Estimates, from a fitted model

Each compound, then its ML-estimated elastic constant c44 [GPa]
V2Ti: 30.9
Ag5AsO4Se: 22.7
Mg0.52Fe0.48O: 88
SnS2O8: 28.0
RuY: 37.4
Ru0.85W0.15: 176
HoIO3: 32.1
MgIn2: 13.5